Machine-learning estimates, not calculations

P on Hf's site next to interstitial N in monoclinic HfO2 (P21/c) was studied in surrogate DFT-HSE06 (remark: shallow levels aren't counted), where its (2+/0) level relative to the valence band maximum equals 2.3 eV.
Within ML-estimated DFT-HSE06, indium hopping between interstitial positions in SiC (P6<sub>3</sub>mc, no. 186) (4H, charge state -1) is found to have a migration barrier of 2.1 eV.